Rough figures, taken from calculations and perturbed at random

bixbyite In2O3 (Ia-3), complex of interstitial F and the F_i defect at nearest-neighbour separation by approximate HSE06 (remark: F_i–F_i(+1) can rearrange into a lower defect; F_i–F_i can rearrange into a lower defect; F_i(+1) can rearrange into a lower defect; F_i can rearrange into a lower defect) => energy gain upon F_i(0) + F_i(+1) → F_i–F_i(+1) 0.15 eV
monoclinic ZrO2 (P21/c), single H interstitial next to one F atom in place of a host O atom by approximate HSE06 => neutral binding energy 2.54 eV
wurtzite GaN (P63mc), nearest-neighbor pair of Sc replacing a Ga atom and C replacing a Ga atom by approximate HSE06 => complex binding energy with E_F at the conduction band's bottom 0.67 eV
α-Al2O3, Ga_Al-O_i pair by approximate HSE06 => binding energy (positive if they attract) (between neutral defects) -0.36 eV
sinoite (Si2N2O), B_Si substitution next to an extra, interstitial H atom by approximate HSE06 => neutral binding energy 4.94 eV
bulk hexagonal BN, nearest-neighbour configuration of the Be_B substitutional defect and C on the N sublattice by approximate HSE06 => depth of the +1/0 level below the CBM 5.43 eV
β-Ga2O3 (C2/m), Mg_Ga-Zn_Ga pair by approximate HSE06 => ε(-1/-2) measured down from the conduction band edge 2.71 eV
fluorite CaF2, Sn_Ca bound to a nearest-neighbour Ca vacancy carrying total charge 0 by approximate HSE06 => migration barrier (in all three dimensions) 2.14 eV
wurtzite AlN, complex of Zn substituting for Al and Zr at an Al site by approximate HSE06 => (+1/0) level measured from the valence band maximum 0.64 eV
monoclinic HfO2, In_Hf-Sc_Hf complex by approximate HSE06 => transition level above valence band (0/-1) 0.4 eV
α-quartz SiO2 (P3221), nearest-neighbor pair of a Zr_Si substitution and Hf at a Si site by approximate HSE06 => transition level above valence band (0/-1) 7.23 eV
diamond (C), one Ge atom in place of a host C atom in the first coordination shell of Al substituting for C by approximate HSE06 => transition level for 0/-1 relative to the VBM 3.26 eV
wurtzite BeO, nearest-neighbour configuration of a single H interstitial and an empty Be lattice site by approximate HSE06 => binding energy (positive if they attract) (v_Be(-2) + H_i(-1) → v_Be–H_i(-3)) -1.04 eV
4H-SiC, F on the C site paired with a P_C substitution by approximate HSE06 => +1/0 thermodynamic level below the CBM 0.87 eV
bulk 2H-WSe2, nearest-neighbour pair of O at a site normally held by Se and Cl substituting for Se by approximate HSE06 => binding energy (positive if they attract) (between neutral defects) 0.61 eV
zinc-blende InP (F-43m), first-neighbour pair formed by Si occupying one In site and O at a site normally held by P by approximate HSE06 => equilibrium binding energy at the conduction band's bottom 0.99 eV
rutile SnO2, carbon at an oxygen site by approximate HSE06 (remark: C_O(+4) may not be converged; the host may rearrange around C_O(+4)) => distance of the +4/+2 level below the conduction band 1.49 eV
zinc-blende SiGe (F-43m), B on Ge's site next to C on Si's site, an ordered alloy by approximate HSE06 (remark: B_Ge–C_Si(-1) can rearrange into a lower defect; C_Si(0) can rearrange into a lower defect) => binding energy at E_F = the conduction band's bottom -0.51 eV
HfSiO4 (I41/amd), Al_Si-Al_Si pair by approximate HSE06 (remark: the host may rearrange around Al_Si–Al_Si(+2); the host may rearrange around Al_Si–Al_Si(+1)) => transition level above valence band (+2/+1) -0.01 eV
molybdenite (MoS2) (P63/mmc), nearest-neighbour pair of Cl substituting for S and W substituting for Mo by approximate HSE06 => binding energy of the pair in charge state +1 -0.2 eV
wurtzite ZnO, nearest-neighbor pair of Ga on the Zn site and Cl on the O site by approximate HSE06 => neutral-state association energy -0.41 eV
ceria (CeO2), vacant oxygen site beside scandium in place of one cerium atom by approximate HSE06 => energy released by the reaction Sc_Ce(0) + v_O(+2) → Sc_Ce–v_O(+2) 0.93 eV
diamond cubic Si (Fd-3m), complex of substitutional sulfur on the silicon sublattice and zinc in place of one silicon atom by approximate HSE06 => E_B (neutral) 2.87 eV
Ge, +1 state of the Co interstitial, diamond-cubic, unpaired electrons: 2 by approximate r2SCAN (remark: The search reached its limit of time before it had tried every likely hop, so a lower path is likelier than usual) => rate-limiting migration barrier (in all three dimensions) 0.22 eV
zinc-blende ZnSe, Zn vacancy by approximate HSE06 (remark: the host may rearrange around v_Zn(+1)) => +1/0 level, VBM-referenced 0.23 eV
HfZrO4 (Pc), nearest-neighbor pair of an Y atom occupying a Hf site and substitutional N on the O sublattice, an ordered alloy by approximate HSE06 (remark: the host may rearrange around N_O–Y_Hf(+6); N_O–Y_Hf(+6) may not be converged; the host may rearrange around N_O–Y_Hf(+4); N_O–Y_Hf(+4) may not be converged) => transition level above valence band (+6/+4) 0.85 eV
zinc-blende GaP, N_P–V_P pair with charge +1 by approximate HSE06 (remark: At the lowest form or the saddle a carrier is only weakly bound, and spreads over much of the supercell) => activation energy for migration (in all three dimensions) 2.9 eV
rock-salt MgO, 1NN complex of the Ga_Mg substitutional defect with a single Ga atom replacing Mg by approximate HSE06 => binding energy for all-neutral constituents 0.53 eV
cubic Y2O3 (Ia-3), complex of Si substituting for Y and the Si_Y substitutional defect at nearest-neighbour separation by approximate HSE06 (remark: the host may rearrange around Si_Y–Si_Y(0); the host may rearrange around Si_Y–Si_Y(-2)) => ε(0/-2) − E_V 4.5 eV
rhombohedral LaAlO3 (R-3c), nearest-neighbor pair of an Al vacancy and Sr in place of one La atom by approximate HSE06 (remark: the host may rearrange around Sr_La–v_Al(+1); a lower state of Sr_La–v_Al(+1) may be missing; the host may rearrange around Sr_La–v_Al(0)) => +1/0 level, VBM-referenced 0.93 eV
CuAu-I ordered InGaAs2 (P-4m2), nearest-neighbor pair of Zn in place of one Ga atom and a C_As substitution, an ordered alloy by approximate HSE06 => binding energy (positive if they attract) (C_As(-1) + Zn_Ga(-1) → C_As–Zn_Ga(-2)) 0.01 eV
zinc-blende AlAs, As vacancy paired with a H_i interstitial by approximate HSE06 => binding energy associated with v_As(+1) + H_i(-1) → v_As–H_i(0) 1.87 eV